These calculated values have been blurred a little, so none is exact.

With approximate HSE06+SOC, the change in n-type Schottky barrier height for Sb in a void of the film (site 2, with 3 Ti and 6 Si as neighbours) at a contact of amorphous Ti0.50Si0.50 on Si, sample 1 is about 0.24 eV.
Property: upper-bound estimate of the three-dimensional migration energy barrier; system: Be_{i} migration in ordered crystalline InGaZnO4 (P2/m, #10, q = +2); approximate r²SCAN value: about 3.52 eV.
Next is a Pt2Ga3 contact on GaP(110) (remark: this method failed its lab check), where approximate r2SCAN with HSE06 band edges puts the φBn at 1.6 eV.
Note on an O atom occupying an As lattice site complexed with a Si atom occupying a Ga lattice site in GaAs: metastable (+2/+1) defect level below the bottom of the conduction band with approximate HSE06 is 0.5 eV.
In approximate r2SCAN+rVV10, the work of separation associated with rhombohedral Sb(01-15) grown on cubic RuS2(100) (remark: this method failed a lab check: work of separation) is about 0.36 J/m^2.
For a ZrNI/BiTeI heterobilayer, the band offset CBM(ZrNI) − CBM(BiTeI) expected from approximate r2SCAN+rVV10 with HSE06 band edges is 0.77 eV.
For a substitutional Sn impurity (Ge or Si site) at the Si0.75Ge0.25-on-Si(110) interface (0.6×10¹⁴ atoms/cm²) (remark: the alloy is an ordered stand-in), the interface segregation energy E_seg with respect to bulk Si expected from approximate r²SCAN is about -0.01 eV.
Method: approximate r²SCAN; property: binding energy of the complex for F_{O}⁺¹ + F_{O}⁺¹ -> (F_{O}-F_{O})⁺² (> 0 is attractive); structure: a F atom occupying an O lattice site complexed with a F atom occupying an O lattice site in zircon-type HfSiO4; value: -0.7 eV.
With approximate r²SCAN, the band offset VBM(In0.5Ga0.5As) − VBM(InP) for the interface of In0.5Ga0.5As on InP(001) is about 0.2 eV.
Question: For an interfacial Te_Ge or Te_Si defect in the Ge/Si(110) heterostructure (1.59×10¹⁴ atoms/cm²), what is the solute energy difference (germanium interior minus silicon interior) in approximate HSE06? Answer: -0.29 eV.
Property: (−1/−2) defect level above the top of the valence band; system: a Ca atom occupying an Y lattice site complexed with a F atom occupying an O lattice site in C-type Y2O3 (remark: a level of Ca_Y–F_O(-1) may be missing); approximate PBE0 value: 6.65 eV.
In this work, the change in the band offsets of GaP relative to Si for GaP on Si(001) with Pb incorporated on Si sites at the interface (1.69×10¹⁴ atoms/cm²) at the approximate r²SCAN level is about 0.11 eV.
Entry for the copper interstitial at the interface between In0.5Al0.5As and the In0.5Ga0.5As(001) substrate (1.44×10¹⁴ atoms/cm²): approximate r²SCAN dopant energy in bulk In0.5Al0.5As relative to bulk In0.5Ga0.5As = about 0.2 eV.
